Estimated by a model fitted to DFT

{"compound": "Sr4P2O(001) (I4/mmm) covered by V(100) (Im-3m)", "method": "estimated r2SCAN+rVV10", "remark": "this method failed a lab check: work of separation", "interface separation energy [J/m^2]": 1.37}
{"compound": "Ti(10-10) (P63/mmc) covered by TiRe(110) (Pm-3m)", "method": "estimated r2SCAN+rVV10", "interface separation energy [J/m^2]": 5.22}